Estimates for ideal, clean interfaces

| Crystal | Method | Remark | Work of separation [J/m²] |
|---|---|---|---|
| Pa-3 RuTe2(111) grown on F-43m AgI(111)A | estimated r2SCAN+rVV10 | - | 0.9 |
| P63/mmc Ti2GaN(0001) grown on F-43m TiPtGe(110) | estimated r2SCAN+rVV10 | this method failed a lab check: work of separation | 4.4 |
| Pm-3n Nb3Au(110) on Pm-3m YZn(110) | estimated r2SCAN+rVV10 | - | 3.4 |
| Fm-3m Ca(100) grown on P4mm BaTiO3(110) | estimated r2SCAN+rVV10 | this method failed a lab check: work of separation | 1.7 |
| P6/mmm YGa2(0001) grown on P4/mmm K2PtCl4(201) | estimated r2SCAN+rVV10 | this method failed a lab check: work of separation | 2.1 |
| P63/mmc InGaO3(0001) on P-3m1 Ba3MgNb2O9(0001) | estimated r2SCAN+rVV10 | - | 1.1 |
| Pnma PtSi(101) on Pm-3m CsPbCl3(110) | estimated r2SCAN+rVV10 | this method failed a lab check: work of separation | 0.7 |
| Fd-3m MgCu2(100) grown on P6/mmm TaB2(10-12) | estimated r2SCAN+rVV10 | - | 3.4 |
| Pm-3m PdCu3(111) on Pm-3m YMg(100) | estimated r2SCAN+rVV10 | - | 3 |
| R-3m CuAlO2(01-12) on Ibam SiSe2(010) | estimated r2SCAN+rVV10 | - | 0.4 |
| I4/m Ti4O5(001) grown on Fm-3m Fe3Al(100) | estimated r2SCAN+rVV10 | - | 3.9 |
| Cmcm YGe3(021) grown on Fm-3m Th(110) | estimated r2SCAN+rVV10 | - | 2.6 |
| Cmce Bi2TeO6(010) on I4/mmm Sr3Ti2O7(001) | estimated r2SCAN+rVV10 | - | 1.5 |
| P42/mnm SnO2(110) grown on P21/m HfSe3(001) | estimated r2SCAN+rVV10 | - | 0.3 |
| Pm-3n Mo3Ga(100) grown on Pm-3n Nb3Ge(100) | estimated r2SCAN+rVV10 | - | 5 |
| P63/mmc VP(10-10) grown on P-6m2 WN(10-10) | estimated r2SCAN+rVV10 | - | 1.2 |
| Fd-3m LuIr2(111) grown on P63/mmc Ta3AlC2(0001) | estimated r2SCAN+rVV10 | - | 5.8 |
| R-3m KYS2(10-14) grown on P4/nmm ThOTe(001) | estimated r2SCAN+rVV10 | - | 0.4 |
| Be(0001) on ZrC(001) (rock salt structure) | estimated r2SCAN+rVV10 | this method has passed no lab check, and failed one on pairs that react | 2.3 |
| P4/nmm LiOH(001) grown on Fm-3m CaS(100) | estimated r2SCAN+rVV10 | - | 0.4 |
| R-3m NaErS2(10-11) grown on Fm-3m Mg2Ge(111) | estimated r2SCAN+rVV10 | - | 0.7 |
| Pm-3m HoRh(110) grown on P63/mmc Tl(10-10) | estimated r2SCAN+rVV10 | - | 1.7 |
| Pm-3m SrZrO3(110) grown on I4mm Pb2ZrTiO6(100) [perovskite (110)] | estimated r2SCAN+rVV10 | - | 3 |
| Pbam Ru5Si3(100) grown on Pnma YCuS2(100) | estimated r2SCAN+rVV10 | this method failed a lab check: work of separation | 1.8 |
| P42/nmc ZrO2(101) grown on C2/m HgCdO2(100) | estimated r2SCAN+rVV10 | - | 1.6 |
| P63/mmc AlTi4N3(0001) grown on Fddd Ag2SeO4(001) | estimated r2SCAN+rVV10 | this method failed a lab check: work of separation | 6 |
| P4/mcc TaTe4(110) on Pm-3n V3Ge(110) | estimated r2SCAN+rVV10 | - | 3.6 |
| Fddd TiGe2(010) grown on I4/mmm NbGa3(101) | estimated r2SCAN+rVV10 | - | 2.6 |
| P42/mnm MoO2(100) grown on Pnma GeSe(100) | estimated r2SCAN+rVV10 | this method failed a lab check: work of separation | 0.4 |
| P4/mmm FePt(001) grown on Pnma NiGe(011) | estimated r2SCAN+rVV10 | - | 3.1 |
| Cmc21 Sr2Nb2O7(010) grown on Fddd Ag2SO4(011) | estimated r2SCAN+rVV10 | - | 0.8 |
| Fm-3m LaBi(100) on Pm-3m Po(100) | estimated r2SCAN+rVV10 | - | 0.8 |